Surrogate-model predictions

Migration of the Bi interstitial in ordered zinc blende Si0.5Ge0.5 (q=-1) was studied in ML-r2SCAN, where its migration barrier equals 1.34 eV.
Within ML-predicted r2SCAN, migration of the Ta interstitial in rutile TiO2 (q=+5) is found to have a migration barrier of 1.33 eV.